Read every value below as a machine-learned estimate of what the stated method would give, not as a calculation or measurement. Some random noise has been added.

For the pair binding energy for neutral defects (positive means attraction) of Au on Si's site next to Hf on Ge's site in zinc-blende SiGe (F-43m, an ordered alloy), estimated DFT-HSE06 yields 0.9 eV.
Density functional theory with estimated DFT-HSE06 puts the pairing energy (energy released on pairing) for neutral defects for the Nbᵢ–P_As pair in CuAu-type In₀.₅Ga₀.₅As (an ordered alloy) at 0.7 eV.
For one scandium atom adsorbed on the sheet and one hydrogen atom in place of a host S atom in adjacent positions in the 1L-WS2 lattice, the binding energy (cost of moving the two defects far apart, all species neutral) at the estimated DFT-HSE06 level of theory is about 2.88 eV.
With the estimated DFT-HSE06 functional, the binding energy (positive if they attract) (between neutral defects) for a complex of a sodium-for-germanium substitution and a gold-for-silicon substitution in zincblende Si₀.₅Ge₀.₅ (an ordered alloy) works out to 1.7 eV.
For reference, the estimated DFT-HSE06 E_bind (neutral defects, > 0 is attractive) for the Cl-Nb pair (Cl(i)–Nb(i)) in zircon (ZrSiO4) is 5.68 eV.
Entry for the nearest-neighbour pair of the titanium adatom and a single hafnium adatom in 1L-MoTe2: estimated DFT-HSE06 neutral-pair binding energy (positive when the pair is more stable than its separate neutral parts) = about 0.32 eV.
At the estimated DFT-HSE06 level, the pair binding energy for neutral pair from neutral constituents (energy cost of separating the pair) for a pair made of a substitutional molybdenum impurity and a substitutional vanadium impurity in diamond-cubic germanium is 1.9 eV.
The estimated DFT-r2SCAN number for the solute segregation energy (energy with the dopant at its preferred interface site less that with it in the semiconductor) of an extra palladium atom between lattice sites placed at the Hf0.7Ga0.3O1.85-on-SiGe3(001) interface (remark: an idealized interface; a learned potential made the glass) is 0.07 eV.
The binding energy (positive if they attract) (between neutral defects) that estimated DFT-HSE06 assigns to Bi on Si's site next to interstitial vanadium in zinc-blende SiGe (F-43m, an ordered alloy) is about -0.1 eV.
Estimated DFT-r2SCAN | the Hf3Si2/Ge(111) heterointerface hosting interstitial palladium (remark: an idealized interface) | segregation energy (final minus initial energy as the dopant leaves the semiconductor interior for the best interface site) | -2.0 eV
The pair binding energy (neutral pair from neutral constituents, energy released on pairing) for a vacancy of O next to Pd on Zr's site in ZrSiO4 (I41/amd), according to estimated DFT-HSE06, is 4.83 eV.
The estimated DFT-r2SCAN dopant segregation energy (positive if the dopant prefers the semiconductor interior to every interface site) for a substitutional tin atom sitting between the TaC film and the SiGe(110) surface (remark: an idealized interface) is about -0.1 eV.
The estimated DFT-HSE06 data give the binding energy (positive if they attract) (between neutral defects) for a nearest-neighbor Sn(Ge)–Sr(Ge) pair in α-germanium as 0.1 eV.
Turning to the La/Ge(111) interface with the B_i defect (remark: an idealized interface), the estimated DFT-r2SCAN interfacial dopant segregation energy amounts to -3.6 eV.
